Surrogate-model predictions

formula  theory  work of separation [J/m2]
SrSn(010)/PdHg(101)  ML-predicted r2SCAN+rVV10  1.32
HfMo2(100)/Ni3Sn4(100)  ML-predicted r2SCAN+rVV10  4.11